Throughout this document, values are a machine-learned model's estimates of what the named functional would produce, not calculations or measurements. Some random noise has been added.

As for a vacancy on the S sublattice adjacent to H at a site normally held by S in WS2 (P63/mmc) (remark: all defects neutral), the pair binding energy with ML-HSE06 comes out at 0.6 eV.
Checked the ML-HSE06 defect-defect binding energy for Mg occupying one Hf site in the first coordination shell of one N atom in place of a host O atom in HfO2 (Pca21) (remark: all defects neutral) and got about 0.6 eV.
Here the neutral-pair binding energy (positive when the pair is more stable than its separate neutral parts) for one Y atom in place of a host Ge atom and one Na atom in an interstitial position on neighbouring sites in quartz-type GeO2 is given by ML-HSE06 as about 5.16 eV.
The table lists the ML-HSE06 neutral binding energy (referenced to the two isolated neutral defects, positive if pairing is favoured) for a pair of adjacent defects in monoclinic HfO2 comprising a single Nb interstitial and interstitial Cr as 0.8 eV.
We report the ML-HSE06 binding energy for the first-neighbour pair formed by an adsorbed O atom and Cl on the Se sublattice in monolayer WSe2 (remark: all defects neutral) as 2.3 eV.
In ML-HSE06, the neutral binding energy (referenced to the two isolated neutral defects, positive if pairing is favoured) associated with a single O vacancy in the first coordination shell of substitutional Br on the O site in In2O3 is 0.2 eV.
In ML-HSE06, the binding energy (cost of moving the two defects far apart, all species neutral) associated with the Ru-on-C substitution directly beside an interstitial Ni atom in diamond is about 4.6 eV.
With ML-HSE06, the pair stabilization energy (energy saved by combining two neutral defects into a neutral complex) for Cu substituting for Zr and one Li atom in place of a host Zr atom side by side in monoclinic ZrO2 is 0.0 eV.
Entry for the Si-on-Mo substitution immediately neighbouring the Ni adatom in monolayer MoS2: ML-HSE06 binding energy (drop in energy from two distant neutral defects to one neutral pair) = 2.9 eV.
Our ML-HSE06 estimate of the pairwise binding energy for the nearest-neighbour configuration of the Sn_Ga substitutional defect and one F atom in an interstitial position in β-Ga2O3 (remark: all defects neutral) is about 3.44 eV.
Within ML-HSE06, the pair binding strength (energy by which the neutral pair lies below its separate neutral constituents) for the first-neighbour pair formed by Al at an interstitial site and a single O interstitial in HfZrO4 (Pc) comes to about 4.95 eV.
The ML-HSE06 result for the binding energy (energy released when two neutral defects form a neutral pair) of MgO containing one Sn atom in place of a host Mg atom and an extra Cl atom between lattice sites as nearest neighbours is about 5.0 eV.
Property: binding energy (separated minus paired, all defects neutral); system: F on the O sublattice and an extra W atom between lattice sites on neighbouring sites in monoclinic ZrO2; ML-HSE06 value: about -0.8 eV.
In the case of the nearest-neighbour configuration of the Ti_i defect and N substituting for Se in zinc-blende ZnSe, the pair dissociation energy (energy needed to split the neutral pair into isolated neutral defects) from ML-HSE06 is 3.61 eV.
According to ML-HSE06, the pair dissociation energy (energy needed to split the neutral pair into isolated neutral defects) for substitutional N on the Te site and the Sb_Te substitutional defect side by side in ZnTe equals 0.7 eV.
Note on Hf0.5Zr0.5O2 in hafnia's polar orthorhombic form, with Hf and Zr in alternate (001) planes containing C at an interstitial site and Sb on the Hf sublattice as nearest neighbours: neutral complex binding energy with ML-HSE06 is 3.3 eV.
[ML-HSE06] The binding energy (separated minus paired, all defects neutral) for the Ti interstitial and interstitial N in adjacent positions in the GaP lattice is about 3.0 eV.
ML-HSE06 predicts the binding energy (cost of moving the two defects far apart, all species neutral) for the Li interstitial and N at an interstitial site in adjacent positions in the Sc2O3 lattice to be 3.8 eV.
